Machine-learning estimates, not calculations

P-3m1 Zr5Te6(10-11) on P-3m1 Ag2F(01-11); ML-r2SCAN+rVV10; work of separation (WoS): 1.26 J/m²
I4/mmm TiAl3 (101)/P42/n Nb3Si (100) interface; ML-r2SCAN+rVV10; work of separation (WoS): 3.75 J/m²
Im-3m Ta(100) on Pnma TlAgTe(001); ML-r2SCAN+rVV10 (remark: this method failed a lab check: work of separation); work of separation (WoS): 2.15 J/m²
I41/a BaAu2O4(112) on Fm-3m LiBr(110); ML-r2SCAN+rVV10; work of separation (WoS): 1.14 J/m²
Fm-3m LaH2(110) on P4/mmm TiAl(110); ML-r2SCAN+rVV10; work of separation (WoS): 1.56 J/m²
Fm-3m Ir (111)/F-43m YNiBi (110) interface; ML-r2SCAN+rVV10 (remark: this method failed a lab check: work of separation); work of separation (WoS): 3.24 J/m²
Pm-3m HoTl (100)/Pm-3m VIr3 (100) interface; ML-r2SCAN+rVV10; work of separation (WoS): 4.69 J/m²
P-3m1 Co2AlSi2 (01-11)/R-3m NaHoS2 (0001) interface; ML-r2SCAN+rVV10 (remark: this method failed a lab check: work of separation); work of separation (WoS): 0.38 J/m²
I41md NbP(101) on Pnma HfSi(001); ML-r2SCAN+rVV10; work of separation (WoS): 2.79 J/m²
P-3m1 CaMg2Sb2 (0001)/R-3c GaF3 (0001) interface; ML-r2SCAN+rVV10; work of separation (WoS): 2.04 J/m²
I4/mmm VNi3(101) on P6/mmm NbAu2(10-10); ML-r2SCAN+rVV10; work of separation (WoS): 5 J/m²
R-3m PdCoO2(01-12) on R-3 La4Ti3O12(0001); ML-r2SCAN+rVV10 (remark: this method failed a lab check: work of separation); work of separation (WoS): 0.94 J/m²
Fm-3m Pd (110)/C2/c NdNbO4 (010) interface; ML-r2SCAN+rVV10 (remark: this method failed a lab check: work of separation); work of separation (WoS): 1.15 J/m²
I4/mcm Co2B(110) on I4/mmm La2O2Te(101); ML-r2SCAN+rVV10 (remark: this method failed a lab check: work of separation); work of separation (WoS): 1.37 J/m²
P63/mmc Nb2GaC(10-10) on F-43m CdTe(100); ML-r2SCAN+rVV10 (remark: this method failed a lab check: work of separation); work of separation (WoS): 0.92 J/m²
I4/mcm Mo2B(211) on I4/mmm HfH2(101); ML-r2SCAN+rVV10; work of separation (WoS): 3.62 J/m²
Pnma Ir2Si(010) on P63/m Nb3Te4(10-10); ML-r2SCAN+rVV10; work of separation (WoS): 2.05 J/m²
Im-3m Fe (110)/Fm-3m Au (100) interface; ML-r2SCAN+rVV10; work of separation (WoS): 3.61 J/m²
F-43m CdS (110)/I-42d MgSiAs2 (101) interface; ML-r2SCAN+rVV10; work of separation (WoS): 0.97 J/m²
P-3m1 SnS2 (0001)/R-3m RbSmSe2 (0001) interface; ML-r2SCAN+rVV10; work of separation (WoS): 0.36 J/m²
P-3m1 NiTe2 (0001)/F-43m BP (100) interface; ML-r2SCAN+rVV10 (remark: this method failed a lab check: work of separation); work of separation (WoS): 1.19 J/m²
Cmcm CaPtO3 (010)/P-3m1 HfS2 (0001) interface; ML-r2SCAN+rVV10; work of separation (WoS): 1.04 J/m²
Fm-3m Ca (100)/Pm-3m ZrRh3 (100) interface; ML-r2SCAN+rVV10; work of separation (WoS): 2.98 J/m²
Fm-3m Ir2P (110)/P63/mmc LiO (11-20) interface; ML-r2SCAN+rVV10 (remark: this method failed a lab check: work of separation); work of separation (WoS): 2.62 J/m²
Pnma PtSi(101) on R-3m KSmS2(0001); ML-r2SCAN+rVV10 (remark: this method failed a lab check: work of separation); work of separation (WoS): 0.37 J/m²
I41md TaP (101)/I41/amd ZrSiO4 (100) interface; ML-r2SCAN+rVV10 (remark: this method failed a lab check: work of separation); work of separation (WoS): 1.5 J/m²
P-6m2 ZrTe (10-11)/Pnma Ca2Si (011) interface; ML-r2SCAN+rVV10 (remark: this method failed a lab check: work of separation); work of separation (WoS): 1.43 J/m²
P6/mmm YCu5 (0001)/Fm-3m Na2Se (111) interface; ML-r2SCAN+rVV10 (remark: this method failed a lab check: work of separation); work of separation (WoS): 1.09 J/m²
I4/m Ti4O5(100) on F-43m GaAs(111)A; ML-r2SCAN+rVV10 (remark: this method failed a lab check: work of separation); work of separation (WoS): 1.95 J/m²
Pa-3 PdAs2 (100)/Fm-3m Pd (110) interface; ML-r2SCAN+rVV10; work of separation (WoS): 3 J/m²
I4/mmm Gd2BiO2 (101)/P6/mmm ZrB2 (10-11) interface; ML-r2SCAN+rVV10; work of separation (WoS): 1.6 J/m²
P63/mcm Nb5N6 (0001)/R-3m Bi2Te2Se (0001) interface; ML-r2SCAN+rVV10 (remark: this method failed a lab check: work of separation); work of separation (WoS): 1.47 J/m²